Estimates for ideal, clean interfaces

Calculations on an orthorhombic Pt3Ge2(100)/hexagonal Ti(0001) junction with ML-estimated r2SCAN+rVV10 yield an ideal work of separation of 4.6 J/m2.

With ML-estimated r2SCAN+rVV10, we obtain for a hexagonal YSi2(10-10)/tetragonal CuInS2(110) junction (remark: this method failed a lab check: work of separation) an ideal work of separation of 0.8 J/m2.

Calculations on Cmcm SrSn(010) on P63/mmc TiSe(10-10) with ML-estimated r2SCAN+rVV10 yield an ideal work of separation of 0.6 J/m2.

Calculations on a rhombohedral Bi(0001)/tetragonal Pr2O2Te(101) junction with ML-estimated r2SCAN+rVV10 (remark: this method failed a lab check: work of separation) yield an ideal work of separation of 0.4 J/m2.